- Hf2MnCaSe6 [I4_1/amd, tetragonal]: ML-DFT (r2SCAN) min(E_non-FM) − EFM -10 meV per magnetic atom
- GaInCoO4 [Imma, orthorhombic]: ML-r2SCAN+U min(E_non-FM) − EFM -6 meV per magnetic atom
- FeAsMoO7 [P-1]: ML-r2SCAN+U+rVV10 min(E_non-FM) − EFM -10 meV per magnetic atom
- SnAgCu4 [F-43m, cubic]: ML-DFT (r2SCAN) min(E_non-FM) − EFM 2 meV per magnetic atom
- LiCr3O8 [P21/c]: ML-r2SCAN+U min(E_non-FM) − EFM -7 meV per magnetic atom
- HfMn2Te4 [P4_122, tetragonal]: ML-r2SCAN+rVV10 min(E_non-FM) − EFM -92 meV per magnetic atom
- Co9ReO21H17 [P3m1, trigonal]: ML-r2SCAN+U min(E_non-FM) − EFM -13 meV per magnetic atom
- Ga8Mn2Pt [P2_1/c, monoclinic]: ML-DFT (r2SCAN) min(E_non-FM) − EFM -42 meV per magnetic atom
- Sc2FeCuS5 [P-6m2, hexagonal]: ML-r2SCAN+U min(E_non-FM) − EFM -233 meV per magnetic atom
- ZnRu2B [P4/mmm, tetragonal]: ML-DFT (r2SCAN) min(E_non-FM) − EFM 1 meV per magnetic atom
- VTa4S4O8 [Pma2, orthorhombic]: ML-DFT (r2SCAN) min(E_non-FM) − EFM -3 meV per magnetic atom
- MoBiLaCaO6 [Pc, monoclinic]: ML-hybrid DFT (HSE06) min(E_non-FM) − EFM -7 meV per magnetic atom
- CoLa3Sr [Cmmm, orthorhombic]: ML-DFT (r2SCAN) min(E_non-FM) − EFM -2 meV per magnetic atom
- Ca5Mn4Al6Sn3O24 [C2/m]: ML-DFT (r2SCAN) min(E_non-FM) − EFM -44 meV per magnetic atom
- VTi8Be7F48 [P-1, triclinic]: ML-r2SCAN+U min(E_non-FM) − EFM 2 meV per magnetic atom
- V23Mg3Eu12Si2P6 [Pm-3m, cubic]: ML-DFT (r2SCAN) min(E_non-FM) − EFM -11 meV per magnetic atom